Estimated by a model fitted to DFT

Pt2Si(101)/GaGeTe(0001) interface by estimated r²SCAN+rVV10 (remark: this method failed a lab check: work of separation) → W_sep 1.1 J/m2